Neural-network predictions for possibly hypothetical materials (not calculations):

At the ML-r²SCAN level, Ge1 Hf1 O6 Ti1(0 1 2) surface in No. 14 (from the bulk band edges) shows an ionization energy of 7.87 eV.
At the ML-HSE06 level, Lu2 S3(1 3 1) surface in No. 12 (from the bulk band edges) shows an ionization energy of 6.12 eV.
At the ML-r2SCAN+rVV10 level, Nd1 Se3 Y1(0 1 1) surface in No. 62 (from the bulk band edges) (remark: 4f levels left out) shows an ionization energy of 5.00 eV.
According to ML-HSE06, Bi1 Co1 O9 Sr2 Ti2(0001) surface in No. 164 (from the bulk band edges) has an ionization energy of 5.45 eV.
At the ML-r²SCAN level, Cu4 P3 Se4(0 1 1) surface in No. 2 (from the bulk band edges) shows an ionization energy of 5.05 eV.
At the ML-r2SCAN+U level, the (301) surface of Pb2NiF6 in I4/mmm (from the bulk band edges) shows an ionization energy of 7.44 eV.
At the ML-HSE06 level, the (010) surface of Ba2Zr3O8 in C2/m (from the bulk band edges) shows an ionization energy of 6.02 eV.
At the ML-HSE06 level, B3 K1 Mg1 O6(0 1 1) surface in No. 20 (from the bulk band edges) shows an ionization energy of 7.79 eV.
At the ML-HSE06 level, Ir1 Se1 Si1(0 0 1) surface in No. 14 (from the bulk band edges) shows an ionization energy of 5.75 eV.
At the ML-r²SCAN level, K4 N6 O12 Ru1(10-11) surface in No. 148 (from the bulk band edges) shows an ionization energy of 5.48 eV.
According to ML-HSE06, Li5 Mg1 Sb1 Se2(1 0 0) surface in No. 44 (from the bulk band edges) has an ionization energy of 4.20 eV.
At the ML-HSE06 level, B1 Ga1 O3(10-11) surface in No. 167 (from the bulk band edges) shows an ionization energy of 9.49 eV.